formula  symmetry  functional  static εr
PbP2O2F8  P-1  ML-r2SCAN and r2SCAN+rVV10  8.6